{"compound": "Tl3H3C2O2F4", "space_group": "P21/c", "method": "ML-r2SCAN+rVV10", "conduction-band effective mass [m_0]": 1.17}
{"compound": "TbKP₄O₁₂", "space_group": "P31m", "method": "ML-r²SCAN", "conduction-band effective mass [m_0]": 0.55}
{"compound": "C₁₆H₂₀Mg₂OS", "space_group": "P1̄", "method": "ML-r2SCAN+rVV10", "conduction-band effective mass [m_0]": 5.3}
{"compound": "α-sodium disilicate", "method": "ML-r²SCAN", "conduction-band effective mass [m_0]": 0.49}
{"compound": "HgK₂Cl₄", "space_group": "I4̄", "method": "ML-r2SCAN+rVV10", "conduction-band effective mass [m_0]": 0.64}
{"compound": "Sc₂KRbS₄", "space_group": "P6̄m2", "method": "ML-r²SCAN", "conduction-band effective mass [m_0]": 0.81}
{"compound": "V₃ZnO₈", "space_group": "P2₁/m", "method": "ML-r2SCAN+U", "conduction-band effective mass [m_0]": 5.5}
{"compound": "Na3TlBi2S6", "space_group": "C2", "method": "ML-r2SCAN+rVV10", "conduction-band effective mass [m_0]": 0.55}
{"compound": "Re₃AlCaSr₅N₁₂", "space_group": "P6₃", "method": "ML-r²SCAN", "conduction-band effective mass [m_0]": 2.61}
{"compound": "FeLuTeO6", "space_group": "P21/m", "method": "ML-r2SCAN+U", "conduction-band effective mass [m_0]": 5.4}
{"compound": "AgFeO₄Se", "space_group": "P2₁2₁2₁", "method": "ML-r2SCAN+U", "conduction-band effective mass [m_0]": 14.6}
{"compound": "IrGd₂O₆", "space_group": "P2₁", "method": "ML-r²SCAN", "conduction-band effective mass [m_0]": 4.8}